Learned estimates of DFT results for possibly hypothetical materials

An isolated Ir solute atom in hafnium (P6₃/mmc) was studied in ML-DFT-r2SCAN, where its dissolution energy from the elemental solute equals -0.38 eV.

Within ML-DFT-r2SCAN, an isolated Y solute atom in rhodium (P6₃/mmc) is found to have a dissolution energy from the elemental solute of -1.18 eV.